Compound & Symmetry & Case & Method & Remark & Result \\
\hline
(Zr$_{0.54}$Si$_{0.46}$)O$_{2}$ glass & - & - & ML-r²SCAN+rVV10 & a learned potential made the glass & density 3.93 g/cm³ \\
germanium-arsenic-selenium glass (21 at.% Ge, 7 at.% As and 72 at.% Se) & - & - & an ML model of a learned potential & - & density 3.95 g/cm³ \\
GaAs/Ga$_{0.375}$In$_{0.625}$As heterojunction grown on InP$_{0.5625}$Sb$_{0.4375}$(110) & - & - & ML-HSE06 with spin–orbit coupling & this method failed a lab check & hole barrier from the first layer into the second 0.18 eV \\
Ca$_{2}$VO$_{4}$Br & No. 57 & - & ML-r²SCAN & - & static dielectric constant 10.4 \\
Ge-Al-O glass (cation ratio Ge:Al = 61:39) & - & - & ML-r²SCAN & a learned potential made the glass & static dielectric constant 7.45 \\
Zn$_{0.3125}$Hg$_{0.6875}$Se/Ga$_{0.5}$Al$_{0.5}$Sb heterojunction grown on InAs(001) & - & - & ML-HSE06 with spin–orbit coupling & this method failed a lab check & electron barrier from the first layer into the second 1.52 eV \\
CaMnOSe & Pnma & - & ML-r²SCAN & - & hole mass 3.7 m_e \\
KSrU2TaGeO12 & P1 & - & ML-r²SCAN & - & formation energy -2.99 eV per atom \\
TaZnFe2CoRh9 & Pmma & - & ML-r²SCAN & - & plasma frequency 3.21 eV \\
LaEuIn8P12 & P63/mmc & - & ML-r²SCAN & - & shear modulus 33.9 GPa \\
AlN (10-10)/Ru$_{2}$B$_{3}$ interface & - & - & ML-r²SCAN & - & interface energy 2.22 J/m² \\
AgSnSbS4 & Imma & (001) surface, from the bulk band edges & ML-HSE & - & ionization potential 5.59 eV \\
BeZnC & No. 216 & - & ML-r²SCAN & - & mean linear thermal expansion at 300 K 9.9 ppm/K \\
Ba$_{2}$AgAs & No. 225 & - & ML-r²SCAN+rVV10 & - & bulk modulus 36.6 GPa \\
trigonal CaMg$_{2}$Bi$_{2}$ (0001)/cubic MgAl$_{2}$O$_{4}$ (100) & - & - & ML-r²SCAN+rVV10 & this method failed a lab check & work of separation 1.64 J/m² \\
Na$_{3}$NbO$_{4}$ & No. 146 & interstitial sodium & ML-r²SCAN with HSE06 band edges & further charges may be stable & transition level above valence band (+1/0) 4.77 eV \\